Approximate values from a learned model for materials that may not exist:

We ran ML-r²SCAN+rVV10 on monoclinic MnBiSe2I (space group C2/m) (remark: without LO-TO splitting) and found that its highest optical phonon frequency at Γ is 205 1/cm.
When I4/mmm TiAl3(112) on I-42d AgGaSe2(110) is calculated with ML-r²SCAN+rVV10 with HSE06 band edges (remark: this method failed a lab check), the electron barrier height is 0.07 eV.
When tetragonal Al2SbP (space group P-4m2) is calculated with ML-r²SCAN+rVV10, the Tr(κL)/3 of the isotopically pure material at 300 K (BTE, r2SCAN functional) is 44 W/m-K.
We ran ML-DFT-r2SCAN on a dilute Ru solute in face-centered cubic Pt and found that its dissolution energy from the elemental solute is -0.08 eV.